BaIn3Ga19Ag12 (P321) by ML-r²SCAN -> wavelength of the dip in R(λ) 560 nm
La8Ir3PdSb4 (R-3m) by ML-r²SCAN+rVV10 -> wavelength of the dip in R(λ) 573 nm
TaNbNi3Au2 (P4mm) by ML-r²SCAN -> wavelength of the dip in R(λ) 601 nm
HfTiRh2 (Fm-3m) by ML-r²SCAN -> wavelength of the dip in R(λ) 542 nm
ScNi2Zn4 (I4/mmm) by ML-r²SCAN -> wavelength of the dip in R(λ) 514 nm
Hf3TiSe8 (C2/m) by ML-r²SCAN+rVV10 -> wavelength of the dip in R(λ) 400 nm
MgAgAs (P-62m) by ML-r²SCAN -> wavelength of the dip in R(λ) 546 nm
Zr2Sc22Al3Os3 (Fm-3m) by ML-r²SCAN -> wavelength of the dip in R(λ) 513 nm
MgRh5 (Cmmm) by ML-r²SCAN -> wavelength of the dip in R(λ) 445 nm
La4Zn8Sn3Au (P21/c) by ML-r²SCAN -> wavelength of the dip in R(λ) 562 nm
Sc8Ru2P (Imm2) by ML-r²SCAN -> wavelength of the dip in R(λ) 514 nm
Nb5InAl5 (P-6m2) by ML-r²SCAN -> wavelength of the dip in R(λ) 470 nm